(0001) YCo3Ni2 surface (space group P6/mmm, no. 191) by ML-RPBE => adsorption energy of O by RPBE -1.11 eV
MgTi3O6 (space group Ia-3), (111) surface by ML-RPBE => adsorption energy of N by RPBE -0.19 eV